{"compound": "Ni5Zn", "space_group": "P-62m", "method": "ML-r2SCAN", "volume [Å3/atom]": 10.9}
{"compound": "SrZnF4(001) [I41/a]/SrMg2As2(10-11) [P-3m1] interface, fit 2", "method": "ML-r²SCAN+rVV10 with HSE06 band edges", "Ec(SrZnF4) - Ec(SrMg2As2) [eV]": 0.07}
{"compound": "Al0.5625In0.4375As/Al0.125Ga0.875As0.9375P0.0625 heterostructure (substrate: GaAs(001))", "method": "ML-HSE06+SOC", "estimated band gap of In0.4375Al0.5625As [eV]": 1.64}
{"compound": "BaCa4La3Zn4", "space_group": "Cm", "method": "ML-r2SCAN", "ρλ along the most favorable axis [×10⁻¹⁶ Ω m²]": 31.0}
{"compound": "Rb2Ca2ZnAgF9", "space_group": "P-1", "method": "ML-r2SCAN", "c-axis hole effective mass [m_0]": 10.7}
{"compound": "Gd4Lu2W3N12", "space_group": "P-1", "method": "ML-r2SCAN", "ρ_calc [g/cm³]": 9.3}
{"compound": "LaMgPdAl", "space_group": "F-43m", "method": "ML-r2SCAN", "interband contribution to ε2 at 0.75 eV": 28.6}
{"compound": "Y6Zr6N11", "space_group": "C2/m", "method": "ML-r2SCAN", "formation energy with SOC [eV/atom]": -1.90}
{"compound": "Mg9CdGeSb7As", "space_group": "Cc", "method": "ML-r²SCAN+rVV10", "vibrational Helmholtz energy A_vib at 100 K [meV/atom]": 23.4}
{"compound": "CaY2HfSe6", "space_group": "Imma", "method": "ML-r²SCAN+rVV10", "formation energy with SOC [eV/atom]": -1.99}
{"compound": "Sr4Ca2Ag", "space_group": "R-3m", "method": "ML-r2SCAN", "interband contribution to ε2 at 1.5 eV": 9.8}
{"compound": "GdNiTl", "space_group": "P-62m", "method": "ML-r2SCAN", "−ε′/ε″ (633 nm)": 0.02}